Neural-network predictions for possibly hypothetical materials.

With ML-r²SCAN+rVV10 with HSE06 band edges, we obtain for WSe2 monolayer supported on CoSi2 (110) (remark: this method failed a lab check) a barrier height Φ_Bn of 0.86 eV.

With ML-r2SCAN, we obtain for the Y-Zn compound Y5Zn24 in I-43m (remark: without LO-TO splitting) an ω_max(Γ) of 237 cm⁻¹.